Compound; Theory; Remark; Formation energy [eV/atom]
amorphous Ni59Co29Mo12; ML-r2SCAN; a learned potential made the glass; 0.13
a-W0.7Ba0.3O1.775N0.416; ML-r2SCAN+rVV10; a learned potential made the glass; -2.31